crystal & space group & case & method & remark & transition level above valence band (+1/0) [eV] \\
\hline
GeC & P63mc & interstitial Ge & ML-HSE06 & further charges may be stable & 2.0 \\
C$_{16}$H$_{12}$Tl$_{2}$O$_{6}$ & P2$_{1}$/c & hydrogen vacancy (V$_\text{H}$) & ML-HSE06 & further charges may be stable & 1.9 \\